Estimated by a model fitted to DFT

When a tetragonal In(101)/cubic Fe₃Al(110) stack is calculated with estimated r2SCAN+rVV10, the work of separation is 2.23 J/m².
When a tetragonal Ti₄O₅(001)/cubic Ta(100) stack is calculated with estimated r2SCAN+rVV10, the work of separation is 3.02 J/m².
When a cubic Ta₃Al₂C(100)/cubic LaPb₃(100) stack is calculated with estimated r2SCAN+rVV10, the work of separation is 2.58 J/m².
When a cubic GaN(110)/cubic ZnSe(110) stack is calculated with estimated r2SCAN+rVV10, the work of separation is 0.88 J/m².